* TiMnSb in Fd$\bar{3}$m: ML-DFT-r2SCAN E$_{f}$ -0.33 eV atom⁻¹
* MgSi$_{2}$O$_{5}$ in Cmcm, (001) surface, from the bulk band edges: ML-DFT-r2SCAN valence band maximum below the vacuum level 7.00 eV